Estimated by a model fitted to DFT

formula	space group	system	functional	remark	result
monoclinic hafnium(IV) oxide	No. 14	Fe_i–O_i pair	ML-HSE06	-	binding energy (positive if they attract) (between neutral defects) 2.69 eV
gallium mononitride	-	B_Ga–Cl_N pair	ML-HSE06	-	binding energy (positive if they attract) (B_Ga(0) + Cl_N(0) → B_Ga–Cl_N(0)) 1.26 eV
baddeleyite (zirconium(IV) oxide)	-	Ti_Zr–Ti_Zr pair	ML-HSE06	-	binding energy (positive if they attract) (Ti_Zr(+1) + Ti_Zr(+1) → Ti_Zr–Ti_Zr(+2)) 0.03 eV
3C-carborundum	No. 216	migration of the Hf_C–V_C pair, q = 0	ML-estimated r²SCAN	-	migration barrier 5.71 eV
gallium monoarsenide	-	C_As–P_Ga pair	estimated HSE06	-	binding energy (positive if they attract) (between neutral defects) 1.36 eV
C	Fd-3m	B on C's site next to I on C's site	ML-HSE06	-	binding energy (positive if they attract) (between neutral defects) 5.77 eV
bixbyite diindium trioxide	-	Ca_In–Zn_In pair	surrogate HSE06	shallow levels aren't counted	transition level above valence band (0/-1) 1.35 eV
magnesium monoxide	-	diffusion of interstitial Se, q = +2	ML-HSE06	-	migration barrier 2.15 eV
α-quartz silicon(IV) oxide	No. 154	Y_Si–Cu_i pair	ML-HSE06	-	binding energy (positive if they attract) (Y_Si(0) + Cu_i(+2) → Y_Si–Cu_i(+2)) 1.32 eV
elemental silicon	-	Fe_i–Ni_i pair	surrogate HSE06	-	binding energy (positive if they attract) (Fe_i(+1) + Ni_i(0) → Fe_i–Ni_i(+1)) 0.18 eV
α-aluminum(III) oxide	No. 167	La_Al–Sn_Al pair	surrogate HSE06	shallow levels aren't counted	transition level above valence band (-1/-2) 8.08 eV
rutile titanium(IV) oxide	No. 136	diffusion of interstitial F, q = -1	surrogate r²SCAN	-	migration barrier 0.48 eV